Surrogate-model predictions

Calculations on an O_{Al}-H_{i} pair in theta-alumina with ML-predicted HSE yield a binding energy for p-type limit, E_F = E_v (positive if bound) of -0.37 eV.
With surrogate HSE, we obtain for a Si_{O}-Ta_{Sc} pair in cubic scandium oxide [Ia-3] a binding energy for Si_{O}^{-1} + Ta_{Sc}^{+2} -> (Si_{O}-Ta_{Sc})^{+1} (positive if bound) of 1.63 eV.
Calculations on La on Si's site next to interstitial vanadium (V, which isn't a vacancy) in diamond cubic Si [Fd-3m] with ML-predicted HSE yield a binding energy for La_{Si}^{0} + vanadium_{i}^{+1} -> (La_{Si}-vanadium_{i})^{+1} (positive if bound) of 1.23 eV.
Calculations on a Be_{Si}-Li_{i} pair in 3C-silicon carbide with estimated HSE yield a binding energy for Be_{Si}^{-2} + Li_{i}^{+1} -> (Be_{Si}-Li_{i})^{-1} (positive if bound) of 1.85 eV.
With surrogate HSE, we obtain for Ca on Mo's site next to Zn on Mo's site in 2H-MoS2 [P63/mmc] a binding energy for Ca_{Mo}^{-1} + Zn_{Mo}^{0} -> (Ca_{Mo}-Zn_{Mo})^{-1} (positive if bound) of 1.26 eV.
With surrogate HSE, we obtain for interstitial Fe next to interstitial Fe in C [Fd-3m] a binding energy for neutral pair from neutral constituents (positive if bound) of 1.87 eV.
With ML-predicted HSE, we obtain for a v_{Mg}-F_{i} pair in magnesium oxide (MgO) a binding energy for E_F = E_v + E_g/2 (positive if bound) of -0.46 eV.
With ML-HSE, we obtain for Au on Ge's site next to Si on Ge's site in zinc-blende SiGe [F-43m] (an ordered alloy) a binding energy for n-type limit, E_F = E_c (positive if bound) of 0.16 eV.
Calculations on a F_{P}-H_{i} pair in indium phosphide (InP) with ML-predicted HSE yield a binding energy for neutral pair from neutral constituents (positive if bound) of 1.59 eV.
Calculations on a F_{S}-v_{Zn} pair in zinc-blende ZnS [F-43m] with ML-HSE yield a binding energy for F_{S}^{+1} + v_{Zn}^{0} -> (F_{S}-v_{Zn})^{+1} (positive if bound) of 1.1 eV.
Calculations on a Li_{In}-Ti_{In} pair in c-indium oxide with ML-predicted HSE yield a binding energy for Li_{In}^{0} + Ti_{In}^{+1} -> (Li_{In}-Ti_{In})^{+1} (positive if bound) of 0.35 eV.
With ML-predicted HSE, we obtain for a B_{W}-Mo_{W} pair in 2H-tungsten disulfide [P6_3/mmc] a binding energy for neutral pair from neutral constituents (positive if bound) of 0.01 eV.
Calculations on a Hf_{Al}-Sn_{Al} pair in aluminum nitride (AlN) with estimated HSE yield a binding energy for p-type limit, E_F = E_v (positive if bound) of -0.56 eV.
Calculations on C on Ce's site next to interstitial Mn in ceria (CeO2) [Fm-3m] with ML-predicted HSE yield a binding energy for C_{Ce}^{0} + Mn_{i}^{+1} -> (C_{Ce}-Mn_{i})^{+1} (positive if bound) of 2.38 eV.
Calculations on a Cd_{Hf}-N_{i} pair in monoclinic hafnium oxide with ML-estimated HSE yield a binding energy for Cd_{Hf}^{-2} + N_{i}^{-1} -> (Cd_{Hf}-N_{i})^{-3} (positive if bound) of -0.2 eV.
Calculations on a Ti_{Hf}-Zn_{Si} pair in zircon-type hafnium silicate with ML-predicted HSE yield a binding energy for Ti_{Hf}^{0} + Zn_{Si}^{+1} -> (Ti_{Hf}-Zn_{Si})^{+1} (positive if bound) of 0.46 eV.